{"formula": "Sr₃Ca₃Sn₂O₁₀", "sg": "P3̄m1, #164", "xc": "ML-DFT (r2SCAN)", "static dielectric constant": 17.9}
{"formula": "MgZnTa2Nb2O12", "sg": "Cm", "xc": "ML-DFT (r2SCAN)", "static dielectric constant": 43.1}
{"formula": "Li₂MnSnSe₄", "sg": "Pc, #7", "xc": "ML-DFT (r2SCAN)", "static dielectric constant": 7.7}
{"formula": "ScTa₂AlO₈", "sg": "C222, #21", "xc": "ML-DFT (r2SCAN)", "static dielectric constant": 24.0}
{"formula": "YMgLuSe₄", "sg": "Imma, #74", "xc": "ML-r2SCAN and r2SCAN+rVV10", "static dielectric constant": 12.3}
{"formula": "Y₆IrO₁₂", "sg": "R3̄, #148", "xc": "ML-r2SCAN and HSE06", "static dielectric constant": 18.5}
{"formula": "LaScO₃", "sg": "Pnma, #62", "xc": "ML-r2SCANh", "static dielectric constant": 28.2}
{"formula": "Cu₂ZnPbS₄", "sg": "I4̄2m, #121", "xc": "ML-hybrid DFT (HSE06)", "static dielectric constant": 13.3}
{"formula": "LiSi2N3", "sg": "Cmc21", "xc": "ML-r2SCAN and HSE06", "static dielectric constant": 8.3}
{"formula": "SrLi₂(CO₃)₂", "sg": "P3̄, #147", "xc": "ML-r2SCAN and r2SCAN+rVV10", "static dielectric constant": 6.50}
{"formula": "Tm₄Zn₂Ge₂Te₉S", "sg": "P2₁/c, #14", "xc": "ML-DFT (r2SCAN)", "static dielectric constant": 32.3}
{"formula": "K₂Ba₂Sc₂USe₃S₆", "sg": "P1̄, #2", "xc": "ML-r2SCAN and r2SCAN+rVV10", "static dielectric constant": 14.7}